These calculated values have been blurred a little, so none is exact.

For migration of the F_O–V_O pair in tetragonal ZrO2 (+1 charge state) (remark: At the highest saddle the closed shell isn't the lowest electronic state), the migration energy for two-dimensional diffusion in the (0 0 1) plane expected from approximate HSE06 is 2.26 eV.
For Na_i diffusion in wurtzite GaN (+1 charge state), the migration energy along [0 0 1] expected from approximate HSE06 is 2.7 eV.
If approximate r2SCAN is used for C migration by the interstitial mechanism in ZnTe (F-43m, zinc-blende, charge -2), the resulting 3D migration barrier is 1.07 eV.
The approximate r2SCAN 3D migration barrier for K migration by the interstitial mechanism in ZnTe (F-43m, zinc-blende, charge +1) (remark: The lowest form's or the saddle's largest moves, in the smaller cell and then in HSE06, add up to over 0.8 Å, so HSE06's value is less sure) is 1.1 eV.
For reference, the approximate r2SCAN 3D migration barrier for migration of the Ca_In–V_In pair in bixbyite In2O3 (-4 charge state) (remark: The guest and the vacancy have formal charges of one sign, so they may repel, and be kept together only by the definition) is 2.42 eV.
Approximate HSE06 | P migration by the interstitial mechanism in TiO2 (I41/amd, anatase, charge +5) | 3D migration barrier | about 2.32 eV
If approximate r2SCAN is used for Br_i diffusion in wurtzite AlN (-1 charge state) (remark: r2SCAN's barrier changed by +0.30 eV from the smaller supercell to the larger, so it may not be converged in the cell's size), the resulting migration energy for two-dimensional diffusion in the (0 0 1) plane is about 0.86 eV.
The approximate HSE06 value of the 3D migration barrier for Cu migration by the interstitial mechanism in GaAs (F-43m, zinc-blende, charge +1) is 0.0 eV.
What does approximate r2SCAN give for the 3D migration barrier of migration of the Re_W–V_W pair in bcc W (remark: The final single points moved r2SCAN's barrier by +0.27 eV, so it depends on the k-points, or on which electronic state a run finds)? about 2.15 eV.
In the case of migration of the Cd_Be–V_Be pair in wurtzite BeO (-2 charge state), the migration energy for two-dimensional diffusion in the (0 0 1) plane from approximate HSE06 is about 2.0 eV.
At the approximate r2SCAN level, the 3D migration barrier for W_i diffusion in diamond-cubic Ge (+1 charge state, unpaired electrons: 1) (remark: The search reached its limit of time before it had tried every likely hop, so a lower path is likelier than usual; If the spin changes on the way, to 3 unpaired electrons, the barrier in r2SCAN in the smaller cell could be as low as 0.66 eV) is about 1.18 eV.
In the case of migration of the Zn_Nb–V_Nb pair in bcc Nb, the 3D migration barrier from approximate r2SCAN is about 0.84 eV.
The approximate HSE06 number for the 3D migration barrier of N_i diffusion in fluorite-type CaF2 (+1 charge state, unpaired electrons: 2) is 1.38 eV.
With the approximate r2SCAN functional, the migration energy along [0 0 1] for Ta_i diffusion in zircon-type ZrSiO4 (+5 charge state) works out to about 1.80 eV.
Method: approximate HSE06; property: migration energy along [0 0 1]; structure: Ti migration by the interstitial mechanism in SnO2 (P42/mnm, rutile, charge +3, unpaired electrons: 1) (remark: At the lowest form or the saddle a carrier is only weakly bound, and spreads over much of the supercell); value: about 0.7 eV.
Evaluating the migration energy along [0 0 1] for Ni_i diffusion in polar orthorhombic HfO2 (+2 charge state, unpaired electrons: 2) with approximate r2SCAN gives 2.28 eV.
In the approximate r2SCAN description of migration of the Sn_La–V_La pair in hexagonal La2O3 (-2 charge state), the migration energy for two-dimensional diffusion in the (0 0 1) plane is about 1.2 eV.
